Rough figures, taken from calculations and perturbed at random

{"formula": "ZnSe", "sg": "F-43m", "case": "interstitially diffusing Mn in the +1 charge state, zinc-blende, unpaired electrons: 4", "xc": "approximate r2SCAN", "migration enthalpy (in all three dimensions) [eV]": 0.67}
{"formula": "ZnO", "sg": "P63mc", "case": "Ca_Zn–V_Zn pair in the -2 charge state, wurtzite", "xc": "approximate r2SCAN", "migration enthalpy (within the (0 0 1) plane) [eV]": 1.08}
{"formula": "BAs", "sg": "F-43m", "case": "interstitial Cl diffusion, zinc-blende, charge -1", "xc": "approximate HSE06", "migration energy (in all three dimensions) [eV]": 2.2}
{"formula": "WS2", "case": "interstitial Mn atoms in the 0 charge state, bulk 2H, unpaired electrons: 3", "xc": "approximate r2SCAN", "remark": "In r2SCAN, at the highest saddle, 1.0 electrons are in levels that lie above the host's conduction edge or under 0.15 eV below it, so they may be the host's, and the defect may not hold this charge there", "migration energy (within the (0 0 1) plane) [eV]": 0.53}
{"formula": "SnO2", "sg": "P42/mnm", "case": "Y(Sn) diffusing via V(Sn) [-5], rutile", "xc": "approximate HSE06", "remark": "r2SCAN's barrier changed by -0.40 eV from the smaller supercell to the larger, so it may not be converged in the cell's size; The guest and the vacancy have formal charges of one sign, so they may repel, and be kept together only by the definition", "activation energy for migration (in all three dimensions) [eV]": 2.49}
{"formula": "HfO2", "sg": "P21/c", "case": "-1 state of As atom at an interstitial site, monoclinic", "xc": "approximate HSE06", "activation energy for migration (within the (1 0 0) plane) [eV]": 1.73}
{"formula": "TiO2", "case": "Na_int^+1, anatase", "xc": "approximate r2SCAN", "rate-limiting migration barrier (in all three dimensions) [eV]": 0.27}
{"formula": "SiC", "case": "Se_Si-V_Si pair in the -2 charge state, 4H", "xc": "approximate r2SCAN", "migration barrier (within the (0 0 1) plane) [eV]": 5.16}
{"formula": "GaSb", "sg": "F-43m", "case": "Au_i(+1), zinc-blende", "xc": "approximate r2SCAN", "migration enthalpy (in all three dimensions) [eV]": 0.53}
{"formula": "LiTaO3", "case": "N atom at an interstitial site, q = +3, rhombohedral", "xc": "approximate r2SCAN", "migration barrier (within the (0 0 1) plane) [eV]": 0.52}
{"formula": "BeO", "case": "Ti_Be with a neighbouring V_Be in charge state 0, wurtzite", "xc": "approximate HSE06", "kinetic barrier to long-range diffusion (within the (0 0 1) plane) [eV]": 2.88}
{"formula": "germanium", "case": "Ta in interstitial configuration with charge +1, unpaired electrons: 2", "xc": "approximate r2SCAN", "migration energy (in all three dimensions) [eV]": 0.89}
{"formula": "SiO2", "sg": "P3221", "case": "Zr migration by the interstitial mechanism, α-quartz, charge +2, unpaired electrons: 2", "xc": "approximate HSE06", "activation energy for migration (along [0 0 1]) [eV]": 0.81}
{"formula": "AlAs", "sg": "F-43m", "case": "Ca hopping via vacancies, zinc-blende, on Al's site, paired with a vacancy of Al, charge -4", "xc": "approximate r2SCAN", "remark": "The guest and the vacancy have formal charges of one sign, so they may repel, and be kept together only by the definition; In r2SCAN a form with the empty site further from the guest, or the host further rearranged, lies up to 0.1 eV below the lowest compact form; The r2SCAN search in 216 sites also met a path whose top is at only about 1.5 eV", "migration barrier (in all three dimensions) [eV]": 1.78}
{"formula": "InP", "case": "Sb interstitial [+3], zinc-blende", "xc": "approximate HSE06", "kinetic barrier to long-range diffusion (in all three dimensions) [eV]": 1.16}
{"formula": "SrTiO3", "case": "F_O–V_O pair in charge state +3, tetragonal", "xc": "approximate r2SCAN", "remark": "The guest and the vacancy have formal charges of one sign, so they may repel, and be kept together only by the definition", "kinetic barrier to long-range diffusion (in all three dimensions) [eV]": 0.76}
{"formula": "Ga2O3", "case": "Ti_Ga with a neighbouring V_Ga, q = -2, β-phase", "xc": "approximate r2SCAN", "long-range migration barrier (along [0 1 0]) [eV]": 2.46}
{"formula": "rock-salt MgO", "case": "Na_int^+1", "xc": "approximate r2SCAN", "migration barrier (in all three dimensions) [eV]": 0.88}
{"formula": "zinc-blende ZnTe", "case": "interstitially diffusing Au in the -1 charge state", "xc": "approximate HSE06", "hopping barrier for long-range diffusion (in all three dimensions) [eV]": 0.6}
{"formula": "HfSiO4", "case": "+2 state of diffusing Zn interstitials, zircon-type", "xc": "approximate r2SCAN", "energy barrier for diffusion (excluding formation) (along [0 0 1]) [eV]": 0.02}
{"formula": "BN", "case": "P in interstitial configuration in the +1 charge state, hexagonal, unpaired electrons: 2", "xc": "approximate r2SCAN", "migration barrier (within the (0 0 1) plane) [eV]": 0.23}
{"formula": "rhombohedral YOF", "case": "+3 state of Ga on interstitial sites", "xc": "approximate HSE06", "remark": "In r2SCAN a form with the displaced host atom further from the guest, or the host further rearranged, lies up to 0.4 eV below the lowest compact form; In r2SCAN the search met a form with two or more host atoms on other elements' sites, 2.1 eV under the path's top", "long-range migration barrier (within the (0 0 1) plane) [eV]": 1.42}
{"formula": "garnet Y3Al5O12", "case": "Ar_i^0", "xc": "approximate r2SCAN", "remark": "In r2SCAN a form with the displaced host atom further from the guest, or the host further rearranged, lies up to 0.5 eV below the lowest compact form", "migration energy (in all three dimensions) [eV]": 0.75}
{"formula": "InGaAs2", "sg": "P-4m2", "case": "interstitial K atoms [+1], ordered zinc-blende", "xc": "approximate r2SCAN", "energy barrier for diffusion (excluding formation) (in all three dimensions) [eV]": 0.88}
{"formula": "Si", "case": "-1 state of substitutional B on the Si sublattice diffusing with a Si vacancy, diamond-cubic, unpaired electrons: 2", "xc": "approximate HSE06", "migration barrier (in all three dimensions) [eV]": 2.22}
{"formula": "Cu2O", "sg": "Pn-3m", "case": "Sb on interstitial sites in charge state +1, cuprite", "xc": "approximate HSE06", "remark": "The lowest form's or the saddle's largest moves, in the smaller cell and then in HSE06, add up to over 0.8 Å, so HSE06's value is less sure; In HSE06, in the smaller cell, the end of a hop relaxed to below the form that HSE06's barrier counts from, so that barrier may be too low by about 0.2 eV", "migration barrier (in all three dimensions) [eV]": 0.5}
{"formula": "CaF2", "sg": "Fm-3m", "case": "+4 state of interstitial Zr, fluorite-type", "xc": "approximate r2SCAN", "remark": "2 of the search's elastic bands or relaxations gave no result, which could hide a lower path; In r2SCAN a form with the displaced host atom further from the guest, or the host further rearranged, lies up to 0.8 eV below the lowest compact form; The r2SCAN search in 324 sites also met a path whose top is at only about 2.4 eV; The lowest form's or the saddle's largest moves, in the smaller cell and then in HSE06, add up to over 0.8 Å, so HSE06's value is less sure", "long-range migration barrier (in all three dimensions) [eV]": 3.11}
{"formula": "Nb", "case": "Mn_Nb + V_Nb complex, bcc", "xc": "approximate r2SCAN", "energy barrier for diffusion (excluding formation) (in all three dimensions) [eV]": 0.4}